Estimated by a model fitted to DFT

| Crystal | Case | Method | Remark | Ε(+1/0) − E_V [eV] |
|---|---|---|---|---|
| cubic diamond (C) | 1NN complex of a single Te atom replacing C with the Li interstitial | surrogate HSE06 | shallow levels aren't counted | 4 |